Machine-learning estimates, not calculations

Formula & Symmetry & System & Theory & Remark & Result \\
\hline
HfO2 & Pca21 & Cr atom at an interstitial site beside Be on the Hf site & surrogate HSE06 & - & neutral-state association energy 6.48 eV \\
theta-Al2O3 & C2/m & nearest-neighbour pair of Nb at a site normally held by Al and the Br_O substitutional defect & ML-estimated HSE06 & shallow levels aren't counted & (0/-1) level measured from the valence band maximum 6.2 eV \\
3C-SiC & - & Cu(i) with charge 0 & ML-estimated r2SCAN & - & diffusion barrier 1.44 eV \\